Surrogate-model predictions

At the ML-predicted r²SCAN+rVV10 level, the calcium hexaboride-type YB6(111)–Sc(0001) interface (remark: this method has passed no lab check, and failed one on pairs that react) shows a work of separation of 3.08 J/m².